Values estimated by a neural network for real and hypothetical materials.

| crystal | theory | remark | electron Schottky barrier [eV] |
|---|---|---|---|
| RuAl(110)/monolayer GaTe | ML-r²SCAN+rVV10 with HSE06 band edges | this method failed a lab check | 0.79 |